Values estimated by a neural network for real and hypothetical materials:

We ran ML-r²SCAN+rVV10 on barium (110) on a δ-MoN-type molybdenum mononitride (10$\bar{1}$1) substrate (remark: this method failed a lab check) and found that its separation work is 2.06 J m-2.
When hafnium (0001) on a titanium dioxide (100) (rutile type) substrate is calculated with ML-r²SCAN+rVV10 (remark: this method failed a lab check), the separation work is 2.88 J m-2.